A fitted model's guesses for real and hypothetical materials (not simulated directly)

1. Zn0.125Cd0.875Se/In0.5625Ga0.4375As0.0625P0.9375 on GaSb(110): ML-HSE06+SOC (remark: this method failed a lab check) hole barrier from the first layer into the second -0.68 eV
2. tetragonal CaHI(001) with a trigonal MgBr₂(0001) overlayer: ML-r2SCAN+rVV10 (remark: this method failed a lab check) work of separation 0.17 J/m²
3. H solute in Ru at 700 K: ML-r²SCAN free energy of segregation to grain boundaries -0.49 eV
4. SiSn₇W₂O₁₆ in No. 42, temperature: 300: ML-r2SCAN+rVV10 mean lattice thermal conductivity with one isotope of each element at 300 K by the Boltzmann equation in r2SCAN 1.26 W/(m K)
5. Y₅AlGa₄Ni₄Sn₄ in No. 6: ML-r²SCAN plasma frequency 3.11 eV
6. SiO₂/HfO₂ (amorphous, oxide dipole layer with Nb/Li = 75/25): ML-r²SCAN (remark: a learned potential made the glass; this method failed a lab check; the HfO2 is largely crystalline) threshold shift -0.434 V
7. LuRu₂IrC in No. 123: ML-r²SCAN estimated band gap 0.00 eV
8. V₃Te₂ in No. 139: ML-r2SCAN+rVV10 (remark: without LO-TO splitting) highest zone-center phonon 297 cm⁻¹
9. orthorhombic InPO₄(011)/rhombohedral Sb₂TeSe₂(0001) interface: ML-r2SCAN+rVV10 with HSE06 band edges valence offset (film less substrate) -3.09 eV
10. KTaO₃/AgNbO₃ heterojunction (substrate: PrScO₃(001)): an ML model of a dielectric-dependent hybrid+SOC (remark: this method failed a lab check) electron barrier from the first layer into the second -0.64 eV
11. SrLa2H7 in I4/mmm: ML-r²SCAN bulk modulus 58 GPa
12. Nb₃Pb deposited on a-Al₂O₃: ML-r²SCAN (remark: a learned potential made the glass) unrelaxed work of separation 0.74 J/m²
13. ScAs₃S₆ in No. 155, temperature: 300: ML-r²SCAN mean lattice thermal conductivity with one isotope of each element at 300 K by the Boltzmann equation in r2SCAN 1.60 W/(m K)
14. Fm-3m Al(111) on P63mc InN(11-20): ML-r2SCAN+rVV10 with HSE06 band edges (remark: this method failed a lab check) electron barrier -0.83 eV
15. Na₂Cu(CO₃)(SO₄) in No. 76: ML-r2SCAN+rVV10 formation energy -1.63 eV per atom
16. LiH₃As₂O₇ in No. 12, (100) facet: ML-r²SCAN surface energy 0.25 J/m²
17. LaIr5Pt42 in P-3m1, (01-11) surface: ML-r²SCAN adsorption energy of F by r2SCAN -0.48 eV
18. Ta₀.₆₃B₀.₂₁Zr₀.₁₆ glass: ML-r²SCAN (remark: a learned potential made the glass) formation energy -0.07 eV/atom
19. Cu₂AgIn in No. 216: ML-r²SCAN plasma frequency 8.91 eV
20. BeS in No. 216, phosphorus atom occupying a sulfur lattice site: ML-HSE (remark: further charges may be stable) transition level above valence band (0/-1) 1.54 eV
21. Ga(NH₃)F₃ in No. 25: ML-r2SCAN+rVV10 electron effective mass 0.50 electron masses
22. Mn in P4132, dilute Sc solute: ML-r²SCAN heat of solution from its element 0.10 eV
23. In₃GaO₆ in No. 206, hydrogen interstitial defect: ML-r2SCAN with HSE06 band edges (remark: further charges may be stable) transition level above valence band (+1/0) 2.71 eV
24. Mg2Er on 6H-SiC(000-1): ML-r²SCAN interface energy 0.97 J/m²
25. Ti₅Al₃Ge₃ in No. 157, (0001) facet: ML-r²SCAN adsorption energy of H by r2SCAN -0.43 eV
26. SiO₂/HfO₂ (amorphous, oxide dipole layer with Ga/Sc = 75/25): ML-r²SCAN (remark: a learned potential made the glass; this method failed a lab check; the HfO2 is largely crystalline) threshold shift 0.048 V
27. trigonal La₂O₂S(0001)/rhombohedral RbErS₂(10-11) interface, coincidence cell 2: ML-r2SCAN+rVV10 with HSE06 band edges (remark: 4f levels left out) valence offset (film less substrate) -0.15 eV
28. SiO₂/HfO₂ (amorphous, oxide dipole layer with Be/Tc = 75/25): ML-r²SCAN (remark: a learned potential made the glass; this method failed a lab check; the HfO2 is largely crystalline) threshold shift -0.003 V
29. Ba12Te6CS6 in Ibca: ML-r²SCAN electron effective mass 1.25 electron masses
30. Sr₂Ca₆MgBe₃As₈ in No. 36, arsenic vacancy: ML-r2SCAN+rVV10 with HSE06 band edges (remark: further charges may be stable) transition level above valence band (+1/0) 1.31 eV
31. LiSbF₆ in No. 148, (01-12) facet: ML-r²SCAN surface energy 0.21 J/m²
32. KAu(NH₂)₄ in No. 63: ML-r2SCAN+rVV10 hole mass 1.30 m_e